Output of a DFT surrogate.

Calculations on cubic CaAu2In (Fm-3m) with ML-r2SCAN yield a bulk resistivity at room temperature of 22.5 uOhm cm. Calculations on rhombohedral Nb2V3W (R-3m) with ML-PBEsol yield a bulk resistivity at room temperature of 24.6 uOhm cm. Calculations on hexagonal LiAu2Ga (P63/mmc) with ML-r2SCAN yield a bulk resistivity at room temperature of 13.6 uOhm cm. With ML-PBEsol, we obtain for tetragonal CoGaAl (I4/m) a bulk resistivity at room temperature of 19.6 uOhm cm. Calculations on hexagonal Hf3PSe2 (P-62m) with ML-r2SCAN yield a bulk resistivity at room temperature of 31.3 uOhm cm. With ML-PBEsol, we obtain for cubic ZrPd2Ba (Fm-3m) a bulk resistivity at room temperature of 38.0 uOhm cm. With ML-PBEsol, we obtain for hexagonal CaAlC3 (P6/mmm) a bulk resistivity at room temperature of 14.9 uOhm cm. With ML-r2SCAN, we obtain for trigonal AgSrCu2Sb2 (P-3m1) a bulk resistivity at room temperature of 23.8 uOhm cm. With ML-PBEsol, we obtain for tetragonal Mg5InSi23B2 (P4/mbm) a bulk resistivity at room temperature of 69 uOhm cm. With ML-r2SCAN, we obtain for cubic Y4Si3 (I-43d) a bulk resistivity at room temperature of 103 uOhm cm. Calculations on HfZr2C3 (P-3m1) with ML-r2SCAN yield a bulk resistivity at room temperature of 15.2 uOhm cm. With ML-PBEsol, we obtain for orthorhombic Ca9ZnCu2Ge6 (Pmmm) a bulk resistivity at room temperature of 68 uOhm cm. Calculations on CsGaFe4Sb3 (R-3c) with ML-PBEsol with spin–orbit coupling yield a bulk resistivity at room temperature of 115 uOhm cm. With ML-r2SCAN, we obtain for hexagonal CaSbGe (P63/mmc) a bulk resistivity at room temperature of 68 uOhm cm. With ML-r2SCAN, we obtain for orthorhombic CaTiB4 (Immm) a bulk resistivity at room temperature of 14.2 uOhm cm. Calculations on orthorhombic Co2VSn (Pmma) with ML-PBEsol yield a bulk resistivity at room temperature of 75 uOhm cm.